Estimates for ideal, clean interfaces

surrogate r2SCAN+rVV10 predicts that I4/mmm La2BiO2(101) on P-3m1 CaZn2As2(0001) (remark: this method failed a lab check: work of separation) has an ideal work of separation (W_sep) of 0.95 J m⁻².